Estimates for ideal, clean interfaces

6H SiC(0001)B on P-3m1 MgBe2N2(0001); ML-r2SCAN+rVV10; work of separation 2.55 J/m²
K(111)/AgCoO2(0001) stack; ML-r2SCAN+rVV10 (remark: this method failed a lab check: work of separation); work of separation 2.19 J/m²
TiAl(110)/Al5C3N(0001) stack; ML-r2SCAN+rVV10 (remark: this method failed a lab check: work of separation); work of separation 1.66 J/m²
TiAlN2(001) [rock salt (100)]/ScPO4(110) stack; ML-r2SCAN+rVV10 (remark: this method failed a lab check: work of separation); work of separation 1.31 J/m²
Bi2Ru2O7(111)/FeP2(010) stack; ML-r2SCAN+rVV10 (remark: this method failed a lab check: work of separation); work of separation 2.05 J/m²
Y2C(10-14)/MnPt(001) stack; ML-r2SCAN+rVV10; work of separation 2.88 J/m²
Nb3Si2(100)/Li(100) stack; ML-r2SCAN+rVV10; work of separation 2.22 J/m²
Pm-3m HfRu(100) on P-3m1 MgBr2(0001); ML-r2SCAN+rVV10 (remark: this method failed a lab check: work of separation); work of separation 0.68 J/m²